According to ML-r²SCAN, a neutral niobium monovacancy (V_{Nb}) in orthorhombic Ta24NbW7 in Fmmm, no. 69 (Nb-rich conditions) has a ΔE_f of 3.10 eV.
According to ML-r²SCAN+rVV10 with HSE06 band edges, the rock-salt LiF (100)/PbFCl-type BaHBr (001) heterointerface has a VBO (LiF − BaHBr) of -3.31 eV.
At the ML-r²SCANh level, orthorhombic U2Cd6Fe6Se2O31 in Pcca, no. 54 (remark: without LO-TO splitting) shows a highest optical phonon frequency at Γ of 878 1/cm.
According to ML-r²SCAN+rVV10, amorphous Mg60Zr40 oxide (remark: a learned potential made the glass) has a formation energy per atom of -3.27 eV/atom.
At the ML-r²SCAN+rVV10 level, Sc(0001) on Mo-ended Mo3Si(001) (A15 structure) (remark: this method failed a lab check) shows a work of separation of 3.78 J/m^2.
At the ML-r²SCAN level, amorphous Si77Al16La7 oxynitride with 39% N (remark: a learned potential made the glass) shows a formation energy per atom of -2.20 eV/atom.
According to ML-r²SCAN+rVV10, amorphous Sb66Te24As10 (remark: a learned potential made the glass) has an elastic modulus (E) of 28.0 GPa.
According to ML-r²SCAN+rVV10, amorphous Al47S28Ag25 (remark: a learned potential made the glass) has a density of 4.28 g/cm³.
According to ML-r²SCAN, the a-HfSiO4/Sb3Ti interface (remark: a learned potential made the glass; this method failed a lab check) has an EWF of 4.59 eV.
At the ML-HSE06 on a learned potential's paths level, copper vacancy (V_{Cu}) diffusion in tetragonal Cu2CdCNi4 in I-42m, no. 121 (ion charge: 1, path: the easiest) shows a diffusion barrier of 0.71 eV.
According to ML-r²SCAN, quasi-harmonic to first order, rhombohedral CaNiSn2O6 in R3, no. 146 has a r2SCAN-calculated average linear thermal expansivity at T = 300 K of 7.0 ppm/°C.
At the ML-r²SCAN level, rhombohedral RbNdO2 in R-3m, no. 166 shows a lattice contribution to the thermal conductivity at 300 K (directional average, single isotope per element, r2SCAN + BTE) of 5.6 W m-1 K-1.